Estimates for ideal, clean interfaces

## tetragonal Ti3Ge (110) on a Heusler Co2FeGa (111) substrate
estimated r2SCAN+rVV10 results
ideal work of separation: 4.35 J/m²

## HfO2 (010) (Pbca) on a cubic ScN (100) substrate
estimated r2SCAN+rVV10 results
ideal work of separation: 1.08 J/m²

## fcc Ag (100) on a tetragonal Ta2B (211) substrate
estimated r2SCAN+rVV10 results
ideal work of separation: 2.66 J/m²

## hexagonal Ru (10-11) on a paraelectric BaAl2O4 (0001) substrate
estimated r2SCAN+rVV10 results
remark: this method failed a lab check: work of separation
ideal work of separation: 1.62 J/m²

## tetragonal W2B (001) on an orthorhombic Ni2Ge (001) substrate
estimated r2SCAN+rVV10 results
ideal work of separation: 5.27 J/m²

## Al (111)–CrB-structured NbB (111) interface
estimated r2SCAN+rVV10 results
remark: this method has passed no lab check, and failed one on pairs that react
ideal work of separation: 3.26 J/m²

## rhombohedral KTbS2 (10-14) on a hexagonal Li3As (10-10) substrate
estimated r2SCAN+rVV10 results
ideal work of separation: 0.59 J/m²

## hexagonal HfB2 (11-20) on a rhombohedral LaAlO3 (01-12) substrate
estimated r2SCAN+rVV10 results
remark: this method failed a lab check: work of separation
ideal work of separation: 2.6 J/m²

## Ni (001)–CuAl2-structured Mo2B (101) interface
estimated r2SCAN+rVV10 results
remark: this method has passed no lab check, and failed one on pairs that react
ideal work of separation: 4.72 J/m²

## C2/c Cu6Sn5(100) on P4132 Nb3Al2C(110)
estimated r2SCAN+rVV10 results
ideal work of separation: 2.9 J/m²

## fcc Al (111) on a cubic AcH2 (110) substrate
estimated r2SCAN+rVV10 results
ideal work of separation: 1.13 J/m²

## orthorhombic PtGe (001) on a hexagonal MoN (10-11) substrate
estimated r2SCAN+rVV10 results
ideal work of separation: 2.71 J/m²